Calculated results with some random noise added

| formula | symmetry | case | method | transition level above valence band (0/-1) [eV] |
|---|---|---|---|---|
| cubic CaF2 | Fm-3m | sodium-fluorine pair (Na_Ca–F_i) | approximate HSE06 | 1.42 |